Neural-network predictions (not simulated directly).

ML-r2SCAN meta-GGA gives AgLiZnP2O7 in P21/c an effective mass of electrons of 0.56 m₀.
ML-r2SCAN+rVV10 predicts that S20H26FNO2 in Fmmm, #69 has an effective mass of electrons of 2.9 m₀.
ML-r2SCAN+rVV10 gives Tl5I4Br in Immm an effective mass of electrons of 0.32 m₀.
ML-r2SCAN meta-GGA predicts that KHf2N3 in Cmcm, #63 has an effective mass of electrons of 0.40 m₀.
ML-r2SCAN meta-GGA gives Tl4CaPu3O12 in Im-3m an effective mass of electrons of 4.0 m₀.
ML-r2SCAN+rVV10 gives Cs4BiF in Cmcm, #63 an effective mass of electrons of 0.205 m₀.
ML-r2SCAN+rVV10 gives Na2SrPbCl6 in R3, #146 an effective mass of electrons of 1.74 m₀.
ML-r2SCAN+U+rVV10 gives TlNiInCl6 in P312, #149 an effective mass of electrons of 10.2 m₀.
ML-r2SCAN meta-GGA predicts that SrTe2Ru2PbO12 in I4/mmm, #139 has an effective mass of electrons of 3.2 m₀.
ML-r2SCAN meta-GGA predicts that ordered ScAgMo0.5W1.5O8 in P2_1/c, #14 has an effective mass of electrons of 3.6 m₀.
ML-r2SCAN+rVV10 gives AgCuZnSiTe4 in I-4, #82 an effective mass of electrons of 0.188 m₀.
ML-r2SCAN meta-GGA predicts that K3Sc(BO3)2 in P-3m1, #164 has an effective mass of electrons of 0.71 m₀.
ML-r2SCAN meta-GGA predicts that Ba3Na2Zr2Zn2O10 in C2/m, #12 has an effective mass of electrons of 0.81 m₀.
ML-r2SCAN+rVV10 gives CuSc2O3(TeO3) in P-1, #2 an effective mass of electrons of 8.6 m₀.
ML-r2SCAN+rVV10 predicts that CdGa2I2Cl6 in P1 has an effective mass of electrons of 0.54 m₀.
ML-r2SCAN+rVV10 gives Li2SiS3 in Cc, #9 an effective mass of electrons of 0.74 m₀.